{"compound": "P-3m1 PtSe2 (0001)/P63mc CdSe (11-20) interface", "method": "ML-r2SCAN+rVV10", "remark": "this method failed a lab check", "interface separation energy [J/m²]": 0.3}
{"compound": "C2/c Pd5B2 (100)/R-3m SrZrN2 (10-14) interface", "method": "ML-r2SCAN+rVV10 with HSE06 band edges", "remark": "this method failed a lab check", "electron injection barrier [eV]": 0.1}
{"compound": "Y", "space_group": "P63/mmc, No. 194", "system": "dilute Sn dopant", "method": "ML-r2SCAN", "solution energy relative to the elemental solute [eV]": -1.7}
{"compound": "R-3m Tl2O(0001) on Pbca HfO2(010)", "method": "ML-r2SCAN+rVV10 with HSE06 band edges", "hole barrier from the film into the substrate [eV]": 3.2}
{"compound": "BiB3O6", "space_group": "P21/c, No. 14", "system": "Pb_Bi", "method": "ML-r2SCAN with HSE06 band edges", "remark": "further charges may be stable", "trap level Et − Ev (0/-1) [eV]": 1.1}
{"compound": "Fm-3m PbSe (110) on R-3m GaGeTe (0001)", "method": "ML-r2SCAN+rVV10 with HSE06 band edges", "hole barrier from the film into the substrate [eV]": 0.1}
{"compound": "Fm-3m Au (111)/Fm-3m Rb2O (111) interface, coincidence cell 2", "method": "ML-r2SCAN+rVV10 with HSE06 band edges", "remark": "this method failed a lab check", "electron injection barrier [eV]": 2.1}
{"compound": "monolayer WS2 on As(0001)", "method": "ML-r2SCAN+rVV10", "Wad (unrelaxed) [J/m²]": 0.3}
{"compound": "AlIn2GaSnBi2", "space_group": "I-4m2, No. 119", "method": "ML-r2SCAN", "intrinsic resistivity at 300 K [micro-ohm cm]": 45}
{"compound": "SiNH", "space_group": "Pca21, No. 29", "method": "ML-r2SCAN", "clamped-ion dielectric permittivity ε(∞)": 3.4}
{"compound": "La2Si2O7", "space_group": "P-1, No. 2", "method": "ML-HSE06", "formation enthalpy [eV per atom]": -3.4}
{"compound": "amorphous Ge0.66Hf0.25Sn0.09O2", "method": "ML-r2SCAN+rVV10", "remark": "a learned potential made the glass", "ΔEf [eV per atom]": -2.2}